Estimates, from a fitted model

For each compound: ML-estimated compression modulus [GPa]; ML-estimated volume per atom [Å³ per atom]
GdSiAsO5 is 108, 12.73
Ir0.96Rh0.04 is 349, 14.13
Sn0.8Ge0.2 is 52, 30.1
Ta0.4BW0.6 is 332, 10.56
HoCuC3 (Pnma, orthorhombic) is 105, 13.20
Sc3S2 is 93, 19.20
Mg(PO3)2 is 76, 11.58
FeS3 is 79, 16.16
BeCuO2 is 155, 8.94
CrP5 is 83, 15.83
P2S3 is 13.7, 23.1
GdCuO2 is 118, 16.08
IrPbO3 is 182, 12.87
V3Sb7 is 80, 20.8
ScTi is 73, 20.8
Zn4GeSe2S4 is 54, 21.3
Ta0.08Nb0.92Fe1.392Te3 is 38.4, 23.3
Mn2Tl1.81Cd0.19O7 is 199, 11.24
Ta4H4INO6 (P6/mmm, hexagonal) is 88, 11.78
Hf0.62Zr0.38Ir3 (Pm-3m, cubic) is 284, 15.27
Hf2GaN is 194, 15.21
Al2Cs is 27.8, 31.6
ZnFe2 is 128, 12.68
Ta2Cr3 is 235, 14.42